Q: What does ML-RPBE give for the (112) surface plane of MgPt2Zr2 [Immm]?
A: The OH adsorption energy (RPBE) is -1.69 eV.

Q: What does ML-BEEF-vdW, on RPBE's structures give for the (100) surface of IrGaGe [P4mm]?
A: The adsorption energy ΔE_ads of CO calculated with the BEEF-vdW functional is -1.30 eV.

Task: estimate the ML-DFT (r2SCAN) result for the (12-1) surface plane of Co4Ni16PdPt [P21/m].
Answer: r²SCAN adsorption energy of O -0.15 eV

Task: estimate the ML model of the study of adsorption in HSE06+D4 (starting from r2SCAN's structures) result for the (11-22) surface plane of NSn3Zr5 [P63/mcm].
Answer: ΔE_ads of H (HSE06-D4) -1.36 eV

Q: What does an ML model of the study of adsorption in HSE06+D4 (starting from r2SCAN's structures) give for the (10-10) surface plane of NSc3 [R-3c]?
A: The ΔE_ads of H (HSE06-D4) is -1.44 eV.

Q: What does ML-RPBE give for the (100) surface plane of Ge2HgMgP4 [I-4]?
A: The RPBE adsorption energy of H is -0.03 eV.

Task: estimate the ML-RPBE result for the (101) surface plane of GeLa6N4 [I41/acd].
Answer: RPBE adsorption energy of N -1.39 eV

Task: estimate the ML model of the study of adsorption in HSE06 (starting from r2SCAN's structures) result for the (10-1) surface plane of BCsP4Si3 [P21/m].
Answer: HSE06-calculated hydrogen adsorption energy ΔE_H 0.38 eV

Task: estimate the ML-RPBE result for the (010) surface plane of Fe6IrNi5 [Cmmm].
Answer: CH3 adsorption energy (RPBE) 0.64 eV

Q: What does ML-RPBE give for the (001) surface plane of CCuNbO5 [P21]?
A: The RPBE adsorption energy of O is 2.54 eV.

Q: What does ML-DFT (r2SCAN) give for the (010) surface plane of Co3NiO7 [P-1]?
A: The r²SCAN adsorption energy of N is 1.84 eV.

Q: What does ML-DFT (r2SCAN) give for the (111) surface plane of HfNiPd2 [P4/mmm]?
A: The r²SCAN adsorption energy of N is -0.15 eV.

Task: estimate the ML-RPBE result for the (0001) surface plane of Ba2Ir [R-3m].
Answer: RPBE adsorption energy of H -0.40 eV

Task: estimate the ML-RPBE result for the (10-1) surface of NbCr2Pt3N3 [P21/m].
Answer: RPBE adsorption energy of N 0.21 eV

Task: estimate the ML model of the study of adsorption in HSE06+D4 (starting from r2SCAN's structures) result for the (01-12) surface plane of Ca2MnRh3 [R-3m].
Answer: HSE06-D4 adsorption energy of CH3 0.09 eV

Q: What does ML-RPBE give for the (100) surface plane of Co16Te7 [I-43m]?
A: The RPBE adsorption energy of N is 0.63 eV.

Task: estimate the ML-RPBE result for the (0001) surface plane of CHf4N9Y5 [R-3m].
Answer: CH3 adsorption energy (RPBE) 0.40 eV

Task: estimate the ML-RPBE result for the (011) surface plane of BiCLa3 [Pnma].
Answer: RPBE adsorption energy of C 1.97 eV

Task: estimate the ML-RPBE result for the (001) surface plane of CaCr2O7 [P21].
Answer: CO adsorption energy (RPBE) -0.14 eV

Q: What does an ML model of the study of adsorption in HSE06 (starting from r2SCAN's structures) give for the (101) surface plane of NNd5Se4 [P-421c]?
A: The ΔE_ads(H2O) at the HSE06 level is -0.97 eV.

Q: What does ML-RPBE give for the (111) surface of Pt [Fm-3m]?
A: The CO adsorption energy (RPBE) is -1.52 eV.

Q: What does ML-DFT (r2SCAN) give for the (010) surface plane of Si6YZr2 [Cmcm]?
A: The r²SCAN adsorption energy of H is -0.38 eV.

Task: estimate the ML-RPBE result for the (40-1) surface plane of Al3C3NbTi4Zr [Cm].
Answer: RPBE adsorption energy of O -2.63 eV

Task: estimate the ML model of the study of adsorption in HSE06 (starting from r2SCAN's structures) result for the (10-11) surface of Si3Se8 [R-3].
Answer: HSE06-calculated nitrogen adsorption energy ΔE_N 1.73 eV

Q: What does an ML model of the study of adsorption in HSE06+D4 (starting from r2SCAN+rVV10's structures) give for the (010) surface plane of AgAs3Ge2 [Cc]?
A: The HSE06-D4 adsorption energy of COOH is -0.70 eV.

Task: estimate the ML-DFT (r2SCAN) result for the (110) surface plane of Mo3NbV [Cmcm].
Answer: r²SCAN adsorption energy of S -3.32 eV

Q: What does ML-DFT (r2SCAN) give for the (001) surface plane of BCr6 [Pmmm]?
A: The r²SCAN adsorption energy of N is -2.44 eV.

Q: What does ML-RPBE give for the (223) surface plane of Co9Ga8Sb2 [C2/m]?
A: The RPBE adsorption energy of S is -1.15 eV.

Q: What does ML-RPBE give for the (100) surface plane of CCo2La6 [P2/m]?
A: The RPBE adsorption energy of H is -0.72 eV.

Q: What does an ML model of the study of adsorption in HSE06+D4 (starting from r2SCAN+rVV10's structures) give for the (10-2) surface plane of AgH4O8Te8Tl3 [P21/c]?
A: The HSE06-D4 adsorption energy of CO is -0.28 eV.

Task: estimate the ML-DFT (r2SCAN) result for the (112) surface plane of AlNbPt2 [I4/mmm].
Answer: r²SCAN adsorption energy of F -1.68 eV

Q: What does an ML model of the study of adsorption in HSE06+D4 (starting from r2SCAN's structures) give for the (110) surface plane of GeSiW [I4mm]?
A: The ΔE_ads of H (HSE06-D4) is -0.65 eV.